# Estimates from a network trained on simulations for possibly hypothetical materials

GdNb4Al3Si4N16 in Cc
functional: ML-r2SCAN+rVV10
modulus of rigidity (G): 88 GPa

AlRuO$_4$ in I4$_1$md, tetragonal
functional: ML-r²SCAN
modulus of rigidity (G): 113 GPa

MgGa$_2$SnP$_4$ in I-4, tetragonal
functional: ML-r²SCAN
modulus of rigidity (G): 40.6 GPa

AlB$_3$O$_6$ in Pca2$_1$, orthorhombic
functional: ML-r²SCAN
modulus of rigidity (G): 124 GPa

ScAl2V8(BO3)11 in R32
functional: ML-r2SCAN+U
modulus of rigidity (G): 94 GPa

Al$_4$Zn$_{10}$TeAs$_{10}$ in Pmn2$_1$, orthorhombic
functional: ML-r2SCAN+rVV10
modulus of rigidity (G): 39.1 GPa

CsThMo$_2$O$_8$Cl in P2$_1$/c, monoclinic
functional: ML-r²SCAN
modulus of rigidity (G): 15.2 GPa

ScZrTi2Bi2 in P4/nmm
functional: ML-r²SCAN
modulus of rigidity (G): 35.4 GPa

Gd$_3$MnAlTe$_7$ in P6$_3$, hexagonal
functional: ML-r²SCAN
modulus of rigidity (G): 22.5 GPa

Ti$_3$NiIr$_2$Si$_2$Sn in Amm2, orthorhombic
functional: ML-r²SCAN
modulus of rigidity (G): 91 GPa

NiCuSi in I-4m2, tetragonal
functional: ML-GGA-PBEsol
modulus of rigidity (G): 52 GPa

Mg2NiRu3 in P-3m1
functional: ML-r²SCAN
modulus of rigidity (G): 76 GPa

Ta5Ti2Te20Mo3 in Pm
functional: ML-r2SCAN+rVV10
modulus of rigidity (G): 22.2 GPa

Ni$_3$ZrO$_5$ in I4/m, tetragonal
functional: ML-r2SCAN+U
modulus of rigidity (G): 62 GPa

Mn$_4$Ni$_7$Zn in P4mm, tetragonal
functional: ML-r²SCAN
modulus of rigidity (G): 80 GPa

Y$_2$Ni$_3$PdP$_4$ in P-4m2, tetragonal
functional: ML-r²SCAN
modulus of rigidity (G): 63 GPa

Sc$_2$VIr$_5$B$_2$ in P4/mbm, tetragonal
functional: ML-r²SCAN
modulus of rigidity (G): 126 GPa

RbLiCu$_2$BiF$_9$ in P1, triclinic
functional: ML-r²SCAN
modulus of rigidity (G): 20.0 GPa

Mg$_9$In$_4$ in I4/m, tetragonal
functional: ML-r²SCAN
modulus of rigidity (G): 17.6 GPa

Sr2NbN3 in Cmc21
functional: ML-r²SCAN
modulus of rigidity (G): 31.6 GPa

PdSi4Se8 in P-4
functional: ML-r2SCAN+rVV10
modulus of rigidity (G): 15.1 GPa

NaRh2Zn in P4/mmm
functional: ML-GGA-PBEsol
modulus of rigidity (G): 41.9 GPa

Mg$_3$PdBi in I422, tetragonal
functional: ML-r²SCAN
modulus of rigidity (G): 17.3 GPa

Rh2Pt7 in C2/m
functional: ML-r²SCAN
modulus of rigidity (G): 90 GPa